Approximate values from a learned model for known or invented materials (not calculations):

formula & symmetry & functional & intrinsic resistivity at 300 K [μΩ-cm] \\
\hline
La2CuAs3O & Pnma & ML-r2SCAN & 63 \\